Estimates, from a fitted model

For each compound: ML-estimated transverse sound velocity [km·s⁻¹]; ML-estimated Debye characteristic temperature [K]; ML-estimated volume per atom [Å³/atom]
HfReCl₈ is 1.41, 146, 26
Mg1.98Zn0.02Si0.49Sn0.5Bi0.01 is 3.60, 422, 24
Ti₃GeO₈ is 4.39, 668, 10.6
Nb₂PdC is 2.91, 351, 14.0
Ca3Bi2 is 1.97, 189, 33
Na₄Zn₂Si₅O₁₄ is 3.31, 479, 12.9
ZrNi4As2 is 2.81, 369, 13.3
Tl2Cd3O4 is 1.56, 192, 16.9
Rb₃In₃Au₇ is 1.21, 131, 26
Co₃Ni₃Sb₅ is 2.62, 310, 16.6
Zr₃GeC₂ is 4.19, 560, 15.0
K₈Zn₁₃.₇Cu₄.₃As₂₈ is 2.24, 246, 24
Ga₀.₀₅₆Bi₀.₆₄₄Te₀.₃₁Pd₀.₉₉ is 1.43, 168, 21
Co₅Ge₃ is 2.91, 403, 12.1
Be₂SiSe₄ is 2.80, 331, 20
Be₂Cu is 4.58, 701, 9.2
La3InNiSe7 [P63] is 2.01, 221, 26
Sr2MgAs2 is 2.55, 269, 28
WNiSb is 2.45, 303, 16.7